## tetragonal Ca2YIrO6 [P4mm, tetragonal]
ML-HSE06 results
electron effective mass: 4 m_e